Approximate values from a learned model for real and hypothetical materials (not calculations).

| Formula | Theory | Remark | Young's modulus [GPa] |
|---|---|---|---|
| amorphous Sn49Al33Ga18 oxide | ML-r2SCAN+rVV10 | a learned potential made the glass | 142 |